Per our discussion, ZnSi$_{0.7}$Ge$_{0.3}$CaO$_{4}$ has an ML-estimated compression modulus of 72 GPa.